# Neural-network predictions for known or invented materials (not first-principles results)

1. V2MnFe (I4/mmm): ML-r2SCAN meta-GGA plasma frequency 4.42 eV
2. a-Ge<sub>21.5</sub>Ta<sub>10.1</sub>O<sub>68.4</sub>: ML-r2SCAN meta-GGA (remark: a learned potential made the glass) energy of formation (E<sub>form</sub>) -2.40 eV/atom
3. a-Si–Al–O–N (35 at.% Si, 1.8 at.% Al, 44.2 at.% O and 19 at.% N): an ML model of a learned potential mass per unit volume 2.54 g/cc
4. a-Si–Al–O–N (29.5 at.% Si, 13.3 at.% Al, 13.7 at.% O and 43.5 at.% N): ML-r2SCAN with HSE06's shift (remark: a learned potential made the glass; this method failed a lab check) estimated Tauc gap energy E<sub>T</sub> 4.76 eV
5. potassium tin germanide K<sub>2</sub>Sn<sub>2</sub>Ge (R-3m, no. 166), (0001) face: an ML model of the study of adsorption in HSE06+D4 (starting from r2SCAN's structures) HSE06-D4 adsorption energy of CO -0.22 eV
6. Zr<sub>3</sub>Al<sub>8</sub>Cu<sub>5</sub>Ge<sub>2</sub>Au<sub>6</sub> (Cm, no. 8): ML-r2SCAN meta-GGA formation energy per atom -0.45 eV/atom
7. a-Bi<sub>27.7</sub>Ti<sub>6.4</sub>Ta<sub>3.4</sub>O<sub>62.6</sub>: ML-r2SCAN+rVV10 (remark: a learned potential made the glass) density (d) 7.99 g/cc
8. beryllium promethium oxide Be<sub>2</sub>Pm<sub>3</sub>O<sub>6</sub> (I-43m, no. 217): ML-HSE06 hybrid DFT (remark: 4f levels left out) estimated band gap E<sub>g</sub> 0.16 eV
9. KLi3SiO4 (Pmna): ML-r2SCAN meta-GGA valence-band hole effective mass 5.0 m_e
10. Ag3AsS4 (Pnma): ML-r2SCAN+rVV10 valence-band hole effective mass 1.22 m_e
11. amorphous As18S50Se32: ML-r2SCAN+rVV10 (remark: a learned potential made the glass) Young's modulus 11.6 GPa
12. NaBaPS<sub>3</sub> (P2<sub>1</sub>/c, no. 14): ML-r2SCAN and r2SCAN+rVV10 high-frequency dielectric constant ε<sub>∞</sub> 4.44